Surrogate-model predictions

| crystal | symmetry | case | method | migration barrier [eV] |
|---|---|---|---|---|
| BeO | P63mc | Fe migration by the interstitial mechanism, wurtzite, charge +1 | surrogate r2SCAN | 0.96 |
| fluorite-type CaF2 | - | interstitial Hf diffusion, charge state +4 | ML-predicted r2SCAN | 2.94 |
| monoclinic HfO2 | - | O-vacancy-assisted migration of O-site N, charge state +1 | ML-predicted r2SCAN | 2.26 |
| Ga1 P1 | - | interstitial C diffusion, charge state -2 | ML-estimated HSE06 | 1.18 |
| SrTiO3 | I4/mcm | F migration by the interstitial mechanism, tetragonal, charge +1 | ML-predicted r2SCAN | 1.81 |
| β-Ga2O3 | - | interstitial B diffusion, charge state +1 | estimated r2SCAN | 1.4 |
| bixbyite In2O3 | - | interstitial Cd diffusion, charge state +2 | ML-HSE06 | 1.04 |
| LaAlO3 | R-3c | Hf migration by the interstitial mechanism, rhombohedral, charge +4 | ML-estimated HSE06 | 2.71 |
| orthorhombic YF3 | - | interstitial Pd diffusion, charge state +2 | ML-estimated r2SCAN | 1.91 |
| anatase TiO2 | - | interstitial Mo diffusion, charge state +6 | ML-predicted r2SCAN | 2.22 |
| hexagonal La2O3 | - | interstitial Bi diffusion, charge state +1 | ML-predicted r2SCAN | 0.79 |
| orthorhombic Si2N2O | - | N-vacancy-assisted migration of N-site C, charge state 0 | surrogate r2SCAN | 4.61 |